Crystal & Space group & Case & Functional & Remark & Result \\
\hline
monoclinic C12H11ClN2O & P21, #4 & - & ML-r²SCAN+rVV10 & - & hole effective mass mh* 8.4 m_0 \\
rhombohedral Br6PbRb4 & R-3c, #167 & - & ML-r²SCAN and r²SCAN+rVV10 & - & electronic contribution to the dielectric constant 3.01 \\
orthorhombic Mg3N11Ni3Ta6 & Pmm2, #25 & (001) facet & ML-DFT (r2SCAN) & - & γ_surf 1.84 J m-2 \\
UPaInCuO8 & P2/m & - & ML-hybrid DFT (HSE06) & - & predicted band gap 3.04 eV \\
cubic Co4GaY & F-43m, #216 & - & ML-DFT (r2SCAN) & - & heat of formation -0.09 eV/atom \\
Al0.53Si0.32Sc0.15O1.66 glass & - & - & an ML model of a learned potential & - & density 2.78 g/cm3 \\
LaYPd6 & P4/mmm & (100) surface & ML-DFT (r2SCAN) & - & Ead of O using r²SCAN -0.56 eV \\
amorphous SiO2–HfO2 dielectric stack incorporating an interlayer of selenium oxide & - & - & ML-DFT (r2SCAN) & a learned potential made the glass; this method failed a lab check; the HfO2 is largely crystalline & threshold voltage shift -0.820 V \\